crystal	space group	method	remark	result
monolayer MoSi2N4 on Pt3Sn(111)	-	ML-r2SCAN+rVV10 with HSE06 band edges	this method failed a lab check	electron barrier 0.9 eV
monoclinic C21H14O2S	P21, #4	ML-r2SCAN+rVV10	-	mean electron mass 7 electron masses